| Crystal | Space group | Theory | Result |
|---|---|---|---|
| trigonal La$_{2}$S$_{2}$Se | P$\bar{3}$m1 | ML-r2SCAN+rVV10 and r2SCAN | conduction-band Fröhlich electron–phonon coupling constant 1.7 |
| Fe3MnSe4 | P-43m | ML-r2SCAN+U and PBEsol+U | largest ω$_{LO}$ among the polar modes 269 cm^-1 |